Machine-learning estimates, not calculations

formula & method & remark & result \\
\hline
Cu(111) (Fm-3m)/Hf5Si3(10-11) (P6_3/mcm) & ML-estimated r2SCAN+rVV10 & - & work of separation (WoS) 3.3 J m-2 \\
Pm-3m CsPbCl3(100) on Pbca ZnAs(010) & ML-estimated r2SCAN+rVV10 & - & work of separation (WoS) 0.4 J m-2 \\
InTe(100) (Fm-3m)/Ca4Al6O13(100) (I-43m) & ML-estimated r2SCAN+rVV10 & this method failed a lab check: work of separation & work of separation (WoS) 0.6 J m-2 \\
Fm-3m NbC(100) on P-421m AgYTe2(100) & ML-estimated r2SCAN+rVV10 & this method failed a lab check: work of separation & work of separation (WoS) 0.5 J m-2 \\
Pd(111) (Fm-3m)/AgInO2(01-12) (R-3m) & ML-estimated r2SCAN+rVV10 & this method failed a lab check: work of separation & work of separation (WoS) 1.7 J m-2 \\
Ir2P(110) (Fm-3m)/PbTi3O7(100) (P2_1/m) & ML-estimated r2SCAN+rVV10 & this method failed a lab check: work of separation & work of separation (WoS) 0.9 J m-2 \\
Pt(111) coating on HfGeO4(112) (scheelite type) & ML-estimated r2SCAN+rVV10 & this method failed a lab check: a work of adhesion's change between two substrates & interfacial cleavage energy 1.5 J m-2 \\
Im-3m Nb(110) on Pm-3m Ca3BiN(110) & ML-estimated r2SCAN+rVV10 & this method failed a lab check: work of separation & work of separation (WoS) 1.1 J m-2 \\
Gd3NbO7(010) (Cmcm)/AlGaN2(100) (Pmc2_1) [wurtzite (11-20)] & ML-estimated r2SCAN+rVV10 & - & work of separation (WoS) 1.5 J m-2 \\
Fm-3m Rb2Se(110) on I-42d CuAlSe2(110) & ML-estimated r2SCAN+rVV10 & - & work of separation (WoS) 0.8 J m-2 \\
Co2Al9(101) (P2_1/c)/KN3(100) (I4/mcm) & ML-estimated r2SCAN+rVV10 & this method failed a lab check: work of separation & work of separation (WoS) 0.7 J m-2 \\
Im-3m W(111) on Fm-3m ScSe(100) & ML-estimated r2SCAN+rVV10 & - & work of separation (WoS) 2.6 J m-2 \\
Y(0001) on Ta2C(01−12) (anti-CdI2 structure) & ML-estimated r2SCAN+rVV10 & this method has passed no lab check, and failed one on pairs that react & interfacial cleavage energy 3.3 J m-2 \\
Gd2BiO2(103) (I4/mmm)/TmTl(100) (Pm-3m) & ML-estimated r2SCAN+rVV10 & - & work of separation (WoS) 2.2 J m-2 \\
LiAlGe(110) (F-43m)/NaBr(110) (Fm-3m) & ML-estimated r2SCAN+rVV10 & - & work of separation (WoS) 0.7 J m-2 \\
HfO2(001) (P4_2/nmc)/ZrO2(100) (Pca2_1) & ML-estimated r2SCAN+rVV10 & - & work of separation (WoS) 3.7 J m-2 \\
NiAs(10-11) (P6_3/mmc)/V5Si3(110) (I4/mcm) & ML-estimated r2SCAN+rVV10 & - & work of separation (WoS) 3.7 J m-2 \\
VB2(10-11) (P6/mmm)/V2AlC(0001) (P6_3/mmc) & ML-estimated r2SCAN+rVV10 & - & work of separation (WoS) 5.2 J m-2 \\
P4/mmm Ba2Nb5O9(001) on Fd-3m Ti2C(110) & ML-estimated r2SCAN+rVV10 & - & work of separation (WoS) 2.4 J m-2 \\
Ag(001) coating on Al-terminated Ta2AlC(0001) (211 MAX type) & ML-estimated r2SCAN+rVV10 & this method has passed no lab check, and failed one on pairs that react & interfacial cleavage energy 2.7 J m-2 \\
Ti3AlC2(0001) (P6_3/mmc)/BaCu2S2(100) (Pnma) & ML-estimated r2SCAN+rVV10 & this method failed a lab check: work of separation & work of separation (WoS) 3.6 J m-2 \\
Ru7B3(11-20) (P6_3mc)/Ta(110) (Im-3m) & ML-estimated r2SCAN+rVV10 & - & work of separation (WoS) 6.3 J m-2 \\
Ta5B6(010) (Cmmm)/Ni2B(101) (I4/mcm) & ML-estimated r2SCAN+rVV10 & - & work of separation (WoS) 5.7 J m-2 \\
ThOS(001) (P4/nmm)/BaHCl(001) (P4/nmm) & ML-estimated r2SCAN+rVV10 & - & work of separation (WoS) 0.3 J m-2 \\
Nd(0001) (P6_3/mmc)/Co2Si(001) (Pnma) & ML-estimated r2SCAN+rVV10 & - & work of separation (WoS) 3.5 J m-2 \\
Ru2Si(001) (Pnma)/Pt3Ge(211) (I4/mcm) & ML-estimated r2SCAN+rVV10 & - & work of separation (WoS) 3.8 J m-2 \\
Cu3TaTe4(100) (P-43m)/InGaAs2(001) (P-4m2) [zincblende (100)] & ML-estimated r2SCAN+rVV10 & - & work of separation (WoS) 0.9 J m-2 \\
Mo(100) (Im-3m)/YScO3(001) (Pnma) & ML-estimated r2SCAN+rVV10 & this method failed a lab check: work of separation & work of separation (WoS) 2.5 J m-2 \\
VTc(110) (Pm-3m)/Ag2F(10-10) (P-3m1) & ML-estimated r2SCAN+rVV10 & - & work of separation (WoS) 2.7 J m-2 \\
CaSe(100) (Fm-3m)/Rb2HgO2(001) (I4/mmm) & ML-estimated r2SCAN+rVV10 & - & work of separation (WoS) 0.4 J m-2 \\
Ir(110) (Fm-3m)/CaSnO3(01-12) (R-3) & ML-estimated r2SCAN+rVV10 & this method failed a lab check: work of separation & work of separation (WoS) 1.8 J m-2 \\
Mo(110) on BeAl2O4(100) (olivine structure) & ML-estimated r2SCAN+rVV10 & this method failed a lab check: a work of adhesion's change between two substrates & interfacial cleavage energy 1.9 J m-2 \\